| Formula | Method | Remark | Result |
|---|---|---|---|
| GeSn (Sn fraction 0.03125)/AlGaAs (Al fraction 0.1875) heterostructure on a (110) GaAs substrate | ML-HSE06 with spin–orbit coupling | this method failed a lab check | hole barrier from the first layer into the second 0.79 eV |
| film of antimony(0001) on lanthanum indate (100) | ML-r²SCAN+rVV10 | this method failed a lab check | work of separation 0.54 J/m² |